formula  space group  functional  E_f [eV atom⁻¹]
K2ThO3  C2/c  ML-r2SCAN+U  -2.83